Estimates from a network trained on simulations (not calculations):

When amorphous Hf₀.₅₂Al₀.₄₈O₁.₄₃₈N₀.₂₁₅ is calculated with ML-r2SCAN+rVV10 (remark: a learned potential made the glass), the density (d) is 7.1 g cm⁻³.
We ran ML-r2SCAN+rVV10 on amorphous (SnO₂)₀.₆₀₆(ZnO)₀.₂₅₁(Y₂O₃)₀.₁₀₃(Ga₂O₃)₀.₀₄ (remark: a learned potential made the glass) and found that its density (d) is 6.1 g cm⁻³.
We ran ML-r2SCAN+rVV10 on amorphous (ZrO₂)₀.₆₇₅(Nb₂O₅)₀.₂₅₈(Bi₂O₃)₀.₀₆₆ (remark: a learned potential made the glass) and found that its density (d) is 5.5 g cm⁻³.
When amorphous (SiO₂)₀.₆₉₉(Al₂O₃)₀.₂₀₅(MgO)₀.₀₉₆ is calculated with ML-r2SCAN+rVV10 (remark: a learned potential made the glass), the density (d) is 2.5 g cm⁻³.
When amorphous (SnO₂)₀.₇₈(Al₂O₃)₀.₁₁(In₂O₃)₀.₁₁ is calculated with ML-r2SCAN+rVV10 (remark: a learned potential made the glass), the density (d) is 6.2 g cm⁻³.
When amorphous Hf54P39Se7 is calculated with ML-r2SCAN+rVV10 (remark: a learned potential made the glass), the density (d) is 10.4 g cm⁻³.
We ran ML-r²SCAN on Co₇₂Nb₁₂B₁₆ glass (remark: a learned potential made the glass) and found that its density (d) is 8.5 g cm⁻³.
We ran ML-r2SCAN+rVV10 on amorphous In₁₁As₇Te₅₀Se₃₂ (remark: a learned potential made the glass) and found that its density (d) is 5.4 g cm⁻³.
When amorphous (HfO₂)₀.₆(TiO₂)₀.₂₈(ZnO)₀.₀₆(SiO₂)₀.₀₆ is calculated with ML-r2SCAN+rVV10 (remark: a learned potential made the glass), the density (d) is 7.4 g cm⁻³.
When amorphous (HfO₂)₀.₆₄₆(Ta₂O₅)₀.₂₁₅(SiO₂)₀.₀₈₉(Y₂O₃)₀.₀₅₁ is calculated with ML-r2SCAN+rVV10 (remark: a learned potential made the glass), the density (d) is 8.1 g cm⁻³.
When amorphous Si₈Te₄₇Se₄₅ is calculated with ML-r2SCAN+rVV10 (remark: a learned potential made the glass), the density (d) is 4.8 g cm⁻³.
When amorphous In46Ge37Sb17 oxide is calculated with ML-r2SCAN+rVV10 (remark: a learned potential made the glass), the density (d) is 5.9 g cm⁻³.
We ran ML-r2SCAN+rVV10 on amorphous (Ga₂O₃)₀.₆₇(Al₂O₃)₀.₃₁(P₂O₅)₀.₀₂ (remark: a learned potential made the glass) and found that its density (d) is 4.6 g cm⁻³.
When amorphous (La₂O₃)₀.₃₃₃(B₂O₃)₀.₂₁₇(HfO₂)₀.₄₅ is calculated with ML-r2SCAN+rVV10 (remark: a learned potential made the glass), the density (d) is 6.4 g cm⁻³.
When amorphous Co58Y42 oxynitride with 17% N is calculated with ML-r2SCAN+rVV10 (remark: a learned potential made the glass), the density (d) is 5.4 g cm⁻³.
We ran ML-r2SCAN+rVV10 on amorphous (Nb₂O₅)₀.₃₆₄(Al₂O₃)₀.₂₈₉(WO₃)₀.₃₄₇ (remark: a learned potential made the glass) and found that its density (d) is 4.3 g cm⁻³.